Estimates, from a fitted model

# ML-estimated Debye temperature Θ_D [kelvin]; ML-estimated average volume per atom [Å³]; ML-estimated bulk modulus [GPa]; ML-estimated total thermal conductivity [W/(m K)]; ML-estimated energy of formation [eV/atom]
ZrGa2Co2Ge3 380 15.1 130 14 -0.44
Yb2RhIn8 199 23 64 34 -0.46
YP2Fe3 (P6/mmm) 500 13.7 154 7.5 -0.81
TlCuHTeO5 275 13.2 56 1.9 -1.03
Rb(NiTe)2 (I4/mmm) 153 25 31.5 5.3 -0.49
Al19Cr19Co19Cu9Pt34 322 13.6 203 12 -0.47
LaFePO0.88F0.12 (P4/nmm) 358 16.8 98 3.4 -2.14
PrPd2Pb 171 21 87 10 -0.76
Eu2Sn 179 35 31.0 1.2 -0.77
YbSiSn 258 22 68 21 -0.57
EuAgPd 188 22 67 30 -0.54
V7Y3 230 18.9 88 6.5 0.04
CeGa4Co 319 17.7 96 11 -0.52
MgCr6Ge6 455 14.3 115 2.7 -0.13
W2Ni 376 14.1 299 25 -0.01
LaBSSeO 215 22 37.7 1.9 -2.17
Ba5Ga4Sb5 191 34 35.6 1.2 -0.85
Ag3As4Sr3Tm 240 24 60 1.2 -0.93
La2DyP2Pt6 231 19.1 146 12 -1.19
YP3Zn 389 19.7 77 3.1 -0.87
Ce0.53Ho0.47 142 33 28.9 10 -0.05
SrP6 293 22 32.6 2.8 -0.43
Cu2SiO4 479 10.6 96 5.4 -1.79
AlAs2Na3 (Ibam) 266 24 29.1 1.7 -0.63
HfCd3 228 21 84 46 -0.09
potassium magnesium chloride 293 24 29.3 1.8 -2.29
Rb0.97K0.03 57.3 89 2.51 46 -0.01
RbBiTeO 147 29 29.6 0.78 -1.02
V0.74Ru1.26 414 13.6 263 17 -0.17
LaCu2In2 (I4/mmm) 234 21 74 27 -0.36
NbPt2Pb 135 17.7 167 9 -0.39
Rh13Ni5 470 13.1 244 90 0.00